Note: every value here is a machine-learned estimate of the named method's result; none was calculated or measured. Some random noise has been added.

The entry for W(110) in contact with N-ended TaN(11-21) (ε-TaN structure) across an interface containing 8.6e14 atoms/cm² of F (remark: this method has passed no lab check, and failed one on pairs that react) records the ML-predicted r2SCAN+rVV10 work of separation (relaxed separated slabs minus the joined interface, per unit area, with the impurity on its preferred side) as about 1.2 J/m².
Property: relaxed separation work (lower of the values for leaving the impurity on the film or on the substrate); system: the Co(0001)/HfO2(001) (tetragonal zirconia structure) boundary decorated with Mg at an areal density of 12.6 nm^-2 (remark: this method failed a lab check: a work of adhesion's change between two substrates); ML-predicted r2SCAN+rVV10 value: 1.2 J/m2.
Question: For the Ru(0001)-on-Sr-ended orthorhombic perovskite-type SrSnO3(010) interface carrying S at a dose of 1.2e15 cm^-2 (remark: this method failed a lab check: a work of adhesion's change between two substrates), what is the relaxed film-substrate work of separation in ML-predicted r2SCAN+rVV10? Answer: 0.7 J/m2.
For an overlayer of Rh(001) on HfO2(-111) (baddeleyite structure) with C at 1 monolayer coverage at the buried interface (remark: this method failed a lab check: a work of adhesion's change between two substrates), ML-predicted r2SCAN+rVV10 gives the interfacial work of separation (both surfaces relaxed, impurity retained by the one that binds it more strongly) as about 0.5 J/m2.
The ML-predicted r2SCAN+rVV10 value of the impurity-modified work of separation for TiN(001) on C-ended W2C(110) (ζ-Fe2N structure) with 7.5 atoms of O per square nanometre where the two meet (remark: this method has passed no lab check, and failed one on pairs that react) is 1.6 J/m².
What does ML-predicted r2SCAN+rVV10 give for the work of separation of a film of Nb(110) on Mo2C(111) (ζ-Fe2N structure) with a sheet density of 8.2e14 H atoms per cm² at the interface (remark: this method has passed no lab check, and failed one on pairs that react)? about 3.3 J/m².
For a system consisting of an overlayer of Au(111) on TiSi(001) (FeB structure) with a sheet density of 8.5e14 Cr atoms per cm² at the buried interface (remark: this method has passed no lab check, and failed one on pairs that react), the ML-predicted r2SCAN+rVV10 relaxed film-substrate work of separation is 3.5 J/m².
If you need the relaxed separation energy per unit area for the TiN(001)/ζ-Fe2N-type V2C(110) boundary decorated with a sheet density of 7.3e14 N atoms per cm² (remark: this method has passed no lab check, and failed one on pairs that react), ML-predicted r2SCAN+rVV10 gives 1.8 J/m2.
The ML-predicted r2SCAN result for the relaxed work of separation (impurity left on the energetically preferred surface) of W(110) on rock salt-type NaF(001) with Ti at a coverage of 0.17 ML between them (remark: not checked against measurements) is 0.55 J/m².
The ML-predicted r2SCAN relaxed separation work (lower of the values for leaving the impurity on the film or on the substrate) for a layer of Au(001) on a substrate of CaMoO4(001) (scheelite structure) with H at a coverage of 0.92 ML sandwiched between them (remark: not checked against measurements) is about 0.0 J/m2.
For reference, the ML-predicted r2SCAN relaxed separation work for an interface holding F at 0.57 monolayer coverage between La(111) and B-ended ZrB2(0001) (aluminium diboride structure) (remark: not checked against measurements) is 3.6 J/m².
